Surrogate-model predictions

{"formula": "Al (001)/WO3 (001) (monoclinic tungsten trioxide structure)", "xc": "ML-predicted r²SCAN+rVV10", "remark": "this method failed a lab check: a work of adhesion's change between two substrates", "interface separation energy [J/m^2]": 1.5}
{"formula": "BAs (100) [F-43m] deposited on SrS (100) [Fm-3m]", "xc": "ML-predicted r²SCAN+rVV10", "work of separation per unit area [J/m^2]": 0.4}